Estimates, from a fitted model

For each compound: ML-estimated bandgap [eV]; ML-estimated volume modulus [gigapascals]; ML-estimated Debye temperature [K]; ML-estimated enthalpy of formation from the elements [eV/atom]
RbGaSe2: 2.71, 23.8, 170, -1.12
Mg0.15Ni0.85S: 0.74, 94, 370, -0.62
Cs6FeZn9S13: 2.33, 36.9, 230, -1.19
CaSi7As10: 1.15, 49.4, 300, -0.25
ZnCr1.2Er0.8S4: 1.58, 84, 330, -1.32
Er6Si2C3N6O10: 4.74, 126, 390, -2.55
LiIn0.8Ga0.2Se2 (Pna21, no. 33): 2.73, 36.8, 230, -0.99
zirconium nitride fluoride: 3.14, 167, 510, -2.80
NbFe2Si: 0.21, 215, 510, -0.41
As2S0.01O4.99: 3.99, 96, 490, -1.36
YbTmS3: 2.08, 76, 260, -2.28
CsCaAsS3: 2.69, 23.6, 210, -1.33
BaTi0.96Al0.04O3: 3.24, 125, 420, -3.45
Ba4CaSe5: 3.27, 42.4, 210, -2.30
AlKI4O12: 4.30, 29.0, 250, -0.93
Tl2TeH6: 2.60, 12.5, 130, 0.11
MnHgS3: 1.47, 51, 220, -0.52
PAgSe2O7: 3.89, 41.3, 300, -1.28
Ge4P4Ni: 0.92, 89, 430, -0.24
EuAl4Sb3O15: 3.98, 202, 620, -2.69
GeTe0.9Se0.1: 0.65, 36.5, 210, -0.21
K3Tm2Br9: 4.92, 15.5, 140, -2.12
Ca3Sn3Te4Se2: 0.67, 40.0, 210, -1.11
Se0.66Te0.34: 1.18, 19.2, 160, -0.03